Calculated results with some random noise added

Task: estimate the approximate HSE06 result for Cl on S's site next to a vacancy of S in 2H-MoS2 (P63/mmc).
Answer: 0/-1 thermodynamic level (from VBM) 0.89 eV

Q: What does approximate HSE06 give for Al substituting for Hf paired with a Ti atom occupying a Hf site in polar orthorhombic HfO2?
A: The ε(-1/-2) − E_V is 3.7 eV.

Q: What does approximate HSE06 give for the C_O-Zn_Al pair in α-Al2O3 (remark: C_O–Zn_Al(-2) is lower with its parts further apart; C_O–Zn_Al(-3) has rearranged away from the named sites)?
A: The transition level above valence band (-2/-3) is 5 eV.

Q: What does approximate HSE06 give for the Ge_Si-Ge_Si pair in β-Si3N4 (remark: Ge_Si–Ge_Si(-4) has rearranged away from the named sites; Ge_Si–Ge_Si(-4) may not be converged; some electrons of Ge_Si–Ge_Si(-4) may be the host's own)?
A: The thermodynamic charge transition level (-2/-4) from the valence band is 5.16 eV.